Estimates from a network trained on simulations for real and hypothetical materials

ML-hybrid DFT (HSE06) run on TaAc3O7(101) surface (No. 63), from the bulk band edges finished: ionization energy = 6.37 eV
ML-hybrid DFT (HSE06) run on UPr4SbN4 (No. 156) (remark: 4f levels left out) finished: predicted band gap = 0.00 eV
ML-r²SCAN+rVV10 run on Rh (111)/1L-Bi2Se3 contact finished: unrelaxed work of separation = 1.67 J/m²
ML-r²SCAN+rVV10 run on Cr6NaCsSe6 (No. 2) finished: predicted band gap = 0.63 eV
ML-DFT (PBEsol) run on Li2La (P6/mmm), (0001) surface finished: surface energy = 0.66 J/m2
ML-DFT (PBEsol) run on InZn5Sr6(131) surface (No. 65) finished: work function = 2.86 eV
ML-DFT (r2SCAN) run on CaV2Sb2 (P21/m) finished: predicted band gap = 0.00 eV
ML-DFT (r2SCAN) run on Pb2Hg4TlScF18 (No. 8) finished: electronic permittivity by r2SCAN = 3.24